Estimated by a model fitted to DFT

ML-DFT-r2SCAN predicts that Ti migration by the interstitial mechanism in InGaAs2 (P-4m2) (ordered zinc-blende, charge 0) has a migration barrier of 0.81 eV.
ML-predicted DFT-r2SCAN predicts that V(Rh)-mediated Au(Rh) diffusion in cubic Rh (Fm3̄m, #225) (fcc) has a migration barrier of 1.8 eV.
ML-predicted DFT-HSE06 gives migration of the F interstitial in cubic Y₂O₃ (Ia3̄, #206) (bixbyite, singly positive) a migration barrier of 2.62 eV.
ML-predicted DFT-r2SCAN predicts that C migration by the interstitial mechanism in Si (Fd-3m) (diamond-cubic, charge -2) has a migration barrier of 0.66 eV.
ML-DFT-HSE06 gives V(O)-mediated Si(O) diffusion in cubic In₂O₃ (Ia3̄, #206) (bixbyite, net charge 0) a migration barrier of 2.37 eV.
surrogate DFT-r2SCAN predicts that migration of the Cu interstitial in cubic Ge (Fd3̄m, #227) (diamond-cubic, net charge 0) has a migration barrier of 0.1 eV.
ML-estimated DFT-r2SCAN predicts that migration of the O interstitial in hexagonal MoS₂ (P6₃/mmc, #194) (bulk 2H, net charge 0) has a migration barrier of 1.42 eV.
ML-predicted DFT-HSE06 gives Co migration by the interstitial mechanism in GeO2 (P42/mnm) (rutile, charge +3) a migration barrier of 2.27 eV.
surrogate DFT-r2SCAN predicts that N migration by the vacancy mechanism in Mo (Im-3m) (bcc, on Mo's site, paired with a vacancy of Mo) has a migration barrier of 1.44 eV.
ML-DFT-HSE06 predicts that migration of the Ru interstitial in monoclinic Al₂O₃ (C2/m, #12) (θ-phase, net charge 0) has a migration barrier of 0.58 eV.
ML-DFT-r2SCAN gives V(Si)-mediated Nb(Si) diffusion in orthorhombic TiSi₂ (Fddd, #70) (C54) a migration barrier of 1.52 eV.
surrogate DFT-r2SCAN gives V(C)-mediated Co(C) diffusion in cubic SiC (F4̄3m, #216) (3C, singly negative) a migration barrier of 4.55 eV.